Learned estimates of DFT results for possibly hypothetical materials:

Ca2Rh4GaGe3 in Pm-3m | ML-DFT-r2SCAN | elastic shear modulus: 48.9 GPa
YRuSn in Pnma, #62 | ML-r2SCAN+rVV10 | elastic shear modulus: 40.1 GPa
SrCaAu₂Zn₂ in P3̄m1, #164 | ML-DFT-r2SCAN | elastic shear modulus: 19.0 GPa
CoNi2Ir9 in P63/mmc | ML-DFT-r2SCAN | elastic shear modulus: 152 GPa